These calculated values have been blurred a little, so none is exact.

For the binding energy (positive if they attract) (Mg_Zr(0) + Sr_Zr(0) → Mg_Zr–Sr_Zr(0)) for the Mg_Zr-Sr_Zr complex in monoclinic O2Zr (P21/c, monoclinic) (remark: the host may rearrange around Mg_Zr–Sr_Zr(0); the host may rearrange around Sr_Zr(0)), the approximate r2SCAN meta-GGA value is about 1.27 eV.
Approximate HSE06 hybrid DFT | the Ca_Hf-F_i complex in monoclinic HfO2 (P21/c, monoclinic) (remark: Ca_Hf–F_i can rearrange into a lower defect; F_i can rearrange into a lower defect) | binding energy (positive if they attract) (Fermi level at the conduction band's bottom) | 0.1 eV
Density functional theory with approximate HSE06 hybrid DFT puts the binding energy (positive if they attract) (Fermi level at the conduction band's bottom) for interstitial H next to interstitial O in diamond cubic Si (Fd-3m) at 1.0 eV.
Next is the Sc_Si-Ti_Si complex in 4H-CSi, where approximate r2SCAN meta-GGA puts the binding energy (positive if they attract) (Sc_Si(0) + Ti_Si(0) → Sc_Si–Ti_Si(0)) at about 0.1 eV.
The binding energy (positive if they attract) (Fermi level at mid-gap) that approximate HSE06 hybrid DFT assigns to the C_i-C_i complex in 4H-CSi is 5.14 eV.
The value we adopt for the approximate r2SCAN meta-GGA binding energy (positive if they attract) (B_Si(0) + C_O(0) → B_Si–C_O(0)) of the B_Si-C_O complex in alpha-quartz O2Si is 3.33 eV.
With exchange and correlation described by approximate HSE06 hybrid DFT, the binding energy (positive if they attract) (Fermi level at the valence band's top) for Ge on C's site next to Sn on C's site in C (Fd-3m) (remark: Ge_C–Sn_C(+2) may not be converged) is about -1.58 eV.
The approximate HSE06 hybrid DFT value of the binding energy (positive if they attract) (Fermi level at the conduction band's bottom) for the Sn_In-O_i complex in c-In2O3 is 0.95 eV.
This section concerns the F_O-Ti_Al complex in alpha-Al2O3, whose binding energy (positive if they attract) (F_O(-1) + Ti_Al(-1) → F_O–Ti_Al(-2)) in approximate HSE06 hybrid DFT is 1.22 eV.
The binding energy (positive if they attract) (N_S(-1) + Ta_Mo(-1) → N_S–Ta_Mo(-2)) that approximate HSE06 hybrid DFT assigns to the N_S-Ta_Mo complex in 2H-MoS2 (P63/mmc, hexagonal) is -0.35 eV.
Question: For the S_O-Sc_Hf complex in baddeleyite-type HfO2 (remark: a level of S_O–Sc_Hf may be missing), what is the binding energy (positive if they attract) (S_O(0) + Sc_Hf(-1) → S_O–Sc_Hf(-1)) in approximate PBE0? Answer: about 0.0 eV.
The approximate PBE0 data give the binding energy (positive if they attract) (C_N(-1) + O_N(+1) → C_N–O_N(0)) for C on N's site next to O on N's site in BN (F-43m) as 1.18 eV.
In approximate PBE0, the binding energy (positive if they attract) (Ge_Si(0) + Hf_Si(0) → Ge_Si–Hf_Si(0)) associated with the Ge_Si-Hf_Si complex in beta-N4Si3 (P63/m, hexagonal) is about 0.1 eV.
For reference, the approximate HSE06 hybrid DFT binding energy (positive if they attract) (Fermi level at mid-gap) for the V_O-V_Si complex in hafnon (HfO4Si) (remark: v_O–v_Si can rearrange into a lower defect; v_Si(-4) may not be converged; v_Si can rearrange into a lower defect) is 5.12 eV.
For the binding energy (positive if they attract) (Fermi level at the valence band's top) for the Zn_In-H_i complex in cubic InP (F-43m, cubic), the approximate HSE06 hybrid DFT value is about 0.72 eV.
The approximate r2SCAN meta-GGA number for the binding energy (positive if they attract) (Al_Ga(0) + H_i(+1) → Al_Ga–H_i(+1)) of the Al_Ga-H_i complex in monoclinic GaInO4Zn (P2/m, monoclinic, ordered arrangement of the alloy atoms) is about -0.1 eV.
The predicted binding energy (positive if they attract) (P_S(-1) + v_S(-1) → P_S–v_S(-2)) for P on S's site next to a vacancy of S in 2H-MoS2 (P63/mmc) (remark: P_S–v_S(-2) has its parts in two layers), using approximate HSE06 hybrid DFT, is -0.25 eV.
